compound  theory  remark  result
monolayer WSe2 on IrO2(110)  ML-r²SCAN+rVV10  -  unrelaxed interfacial cleavage energy 0.52 J m-2
Nb$_{2}$O$_{5}$(100) (C2/c) grown on YP(100) (Fm$\bar{3}$m)  ML-r²SCAN+rVV10  this method failed a lab check  work per unit area to separate the interface into two free surfaces 0.96 J m-2